Estimated by a model fitted to DFT

ML-estimated HSE gives the C_{i}–As_{O} center in theta-Al2O3 a binding energy (positive means attraction) for As_{O}[-1] + C_{i}[-1] ⇌ (As_{O}-C_{i})[-2] of 0.13 eV.
ML-HSE gives vanadium in an interstitial position adjacent to iron in an interstitial position in monoclinic HfO2 a binding energy (positive means attraction) for Fe_{i}[+2] + vanadium_{i}[+3] ⇌ (Fe_{i}-vanadium_{i})[+5] of -1 eV.